Surrogate-model predictions

NiSi2, P(Ni) diffusing via V(Ni), fluorite-type by surrogate r2SCAN -> diffusion barrier 2.83 eV
cuprite Cu2O, I(i) in the +3 charge state by estimated r2SCAN -> migration barrier 0.85 eV
AlAs, interstitial Zn atom [+2], zinc-blende by ML-r2SCAN -> kinetic barrier to long-range diffusion 0.51 eV
CdTe in F-43m, 0 state of interstitial Pt, zinc-blende by ML-predicted r2SCAN -> migration energy 0.64 eV